# Machine-learning estimates for known or invented materials

* Zr₂Pt₃Ba intermetallic in P6₃/mmc, No. 194: ML-r²SCAN, quasi-harmonic to first order αV/3 at room temperature (r2SCAN) 10.6 ppm/K
* CaMgSi in P4/nmm: ML-r²SCAN, quasi-harmonic to first order αV/3 at room temperature (r2SCAN) 15.0 ppm/K